{"formula": "non-crystalline Al₂₇.₉Ba₁₅.₄B₄.₈O₂₆.₄N₂₅.₄", "xc": "ML-r²SCAN with HSE06's shift", "remark": "a learned potential made the glass; this method failed a lab check", "estimated optical band gap E_g from the Tauc plot [eV]": 3.47}
{"formula": "trigonal BHP", "sg": "P3m1", "xc": "ML-DFT-r2SCAN", "bulk modulus [GPa]": 39.9}
{"formula": "rhombohedral Au₃Bi₂Rb₃", "sg": "R3̄m", "xc": "ML-DFT-r2SCAN", "high-frequency dielectric constant": 9.3}
{"formula": "cubic Al₆As₈GeZn", "sg": "F4̄3m", "xc": "ML-DFT-HSE06", "estimated band gap [eV]": 0.79}